{"compound": "monoclinic La8As8Se3O21", "space_group": "C2/c", "method": "ML-r2SCAN", "ion-clamped dielectric constant": 4.8}
{"compound": "rhombohedral RuSiP3O11", "space_group": "R-3c", "method": "ML-HSE06", "ion-clamped dielectric constant": 2.8}
{"compound": "monoclinic BaCaPtO3", "space_group": "C2/m", "method": "ML-r2SCAN", "ion-clamped dielectric constant": 5.5}
{"compound": "tetragonal SiFe2(AsO4)2(OH)2", "space_group": "I4_1/a", "method": "ML-r2SCAN+U and HSE06", "ion-clamped dielectric constant": 3.2}
{"compound": "tetragonal AlZrSbO6", "space_group": "P4_2nm", "method": "ML-HSE06", "ion-clamped dielectric constant": 3.8}
{"compound": "orthorhombic Mg3Mn2O8", "space_group": "Cmce", "method": "ML-r2SCAN+U and HSE06", "ion-clamped dielectric constant": 3.9}
{"compound": "orthorhombic K5SiH2Ir3F22", "space_group": "Pmmm", "method": "ML-r2SCAN", "optical dielectric constant calculated with r2SCAN": 2.2}
{"compound": "triclinic Zn4Si10O23F2", "space_group": "P1", "method": "ML-r2SCAN", "ion-clamped dielectric constant": 2.3}
{"compound": "MgScInPbSe5", "space_group": "R3m", "method": "ML-HSE06", "ion-clamped dielectric constant": 7.8}
{"compound": "YF3", "space_group": "Pmmn", "method": "ML-HSE06", "ion-clamped dielectric constant": 2.5}
{"compound": "monoclinic Mg2ScSbO6", "space_group": "P2_1/c", "method": "ML-r2SCAN", "optical dielectric constant calculated with r2SCAN": 3.8}
{"compound": "In2SeS4", "space_group": "P42/mcm", "method": "ML-r2SCAN", "optical dielectric constant calculated with r2SCAN": 6.4}
{"compound": "V2CaO4", "space_group": "Fd-3m", "method": "ML-HSE06", "ion-clamped dielectric constant": 4.0}
{"compound": "rhombohedral CeV3(BO3)4", "space_group": "R32", "method": "ML-HSE06", "ion-clamped dielectric constant": 3.8}
{"compound": "monoclinic LiSi2As2P3H9", "space_group": "P2_1", "method": "ML-r2SCAN", "ion-clamped dielectric constant": 3.7}
{"compound": "TiAl3N4", "space_group": "Cm", "method": "ML-r2SCAN", "optical dielectric constant calculated with r2SCAN": 5.9}
{"compound": "orthorhombic Al2SnS4", "space_group": "Pnna", "method": "ML-r2SCAN", "optical dielectric constant calculated with r2SCAN": 6.1}
{"compound": "triclinic Sn5GeH16C14", "space_group": "P-1", "method": "ML-r2SCAN", "optical dielectric constant calculated with r2SCAN": 4.5}
{"compound": "monoclinic Ba2Ag2Te2S", "space_group": "C2/m", "method": "ML-HSE06", "ion-clamped dielectric constant": 6.7}
{"compound": "H16PbC6I6N5", "space_group": "Pna21", "method": "ML-HSE06", "ion-clamped dielectric constant": 3.9}
{"compound": "monoclinic MgZrPb2O7", "space_group": "P2_1", "method": "ML-r2SCAN", "optical dielectric constant calculated with r2SCAN": 5.2}
{"compound": "Na3Li3Fe3(NbO4)4", "space_group": "I213", "method": "ML-HSE06, on the structure from r2SCAN+U", "ion-clamped dielectric constant": 4.0}
{"compound": "rhombohedral In6Hg2TeS12", "space_group": "R-3", "method": "ML-HSE06", "ion-clamped dielectric constant": 7.7}
{"compound": "rhombohedral TiCrCuF11", "space_group": "R-3", "method": "ML-r2SCAN", "optical dielectric constant calculated with r2SCAN": 4.0}